Surrogate-model predictions

| Compound | Space group | Method | Reflectance (650 nm) [%] |
|---|---|---|---|
| Sr₅Zn₂In | I4/mcm | ML-r²SCAN | 63.6 |